Hf9Co4Ge7Sb3 in P-42m, #111, Hf_Sb + Sb_Hf antisite pair, charge: 0 / ML-r²SCAN / energy required to interchange two atoms on nearby lattice sites: 2.50 eV
TiReNi in P-62m, Ti and Re on each other's sites, charge: 0 / ML-r²SCAN / energy required to interchange two atoms on nearby lattice sites: 0.66 eV